Surrogate-model predictions for materials that may not exist.

Mg4Zn4Pd9Au4 [C2/m] was studied in ML-DFT (r2SCAN), where its estimated band gap equals 0.00 eV.

Within ML-DFT (r2SCAN), crystalline Hf3TaAl4 on amorphous HfO2 with 7 O/nm² between them (remark: a learned potential made the glass) is found to have an unrelaxed interfacial separation energy per unit area of 2.93 J/m^2.

A (010) slab of Sr₅F₉P₇ [Pm, No. 6] was studied in ML-r2SCAN+rVV10, where its surface energy equals 0.60 J/m^2.

Within ML-r2SCAN+rVV10, a neutral silver vacancy in PrAg₃Se₃ [R3̄, No. 148] (silver chemical potential at its upper limit) is found to have a formation energy of 0.68 eV.

Ti₅VN₆ [C2/m, No. 12] was studied in ML-DFT (r2SCAN), where its estimated band gap equals 0.00 eV.

Mg₄Sc₄ZnCu₃S₁₂ [P2₁, No. 4] was studied in ML-DFT (r2SCAN), where its incompressibility equals 79 GPa.

Within ML-HSE06+SOC, Ga0.75Al0.25P/Hg0.125Mg0.875S0.375Se0.625 on InAs(001) (remark: this method failed a lab check) is found to have a barrier height for electrons going from Ga₀.₇₅Al₀.₂₅P to Hg₀.₁₂₅Mg₀.₈₇₅S₀.₃₇₅Se₀.₆₂₅ of 0.35 eV.

Within ML-hybrid DFT (HSE06), a (101̄4) slab of MgCN₂ [R3̄m, No. 166] (from the bulk band edges) is found to have an IP of 6.34 eV.

Within ML-DFT (r2SCAN), NdAl₆Zn₃NiGe₂₇ [P3m1, No. 156] (remark: 4f levels left out) is found to have an estimated band gap of 0.00 eV.

A neutral titanium vacancy in Ir₂TiNi [I4/mmm, No. 139] (titanium chemical potential at its upper limit) was studied in ML-DFT (r2SCAN), where its formation energy equals 4.69 eV.

Within ML-r2SCAN+rVV10, a (103) slab of Mg₃Cu₃Sb₄ [I4/mmm, No. 139] is found to have a WF of 4.36 eV.

amorphous Co₇₈Hf₂₂ was studied in ML-DFT (r2SCAN) (remark: a learned potential made the glass), where its ρ equals 10.94 g cm⁻³.

a film of amorphous Be₀.₇Ta₀.₃O₁.₄₅ on ML MoS₂ was studied in ML-r2SCAN with hybrid band edges (remark: a learned potential made the glass; this method failed a lab check), where its electron tunneling barrier equals 2.16 eV.

Within ML-rev-vdW-DF2, NiHg₂H₆N₃F₃ [Pmma, No. 51] is found to have an estimated band gap of 1.18 eV.

Within ML-DFT (r2SCAN), a (101̄1) slab of Ca₂NBr [R3̄m, No. 166] is found to have a surface energy of 0.66 J/m^2.

the Ca₀.₅Pb₀.₅HfO₃/KTaO₃ interface, (001) orientation, at the in-plane lattice constant of KTa₀.₂₅Nb₀.₇₅O₃ was studied in an ML model of a dielectric-dependent hybrid+SOC (remark: this method failed a lab check), where its barrier height for electrons going from Ca₀.₅Pb₀.₅HfO₃ to KTaO₃ equals -1.68 eV.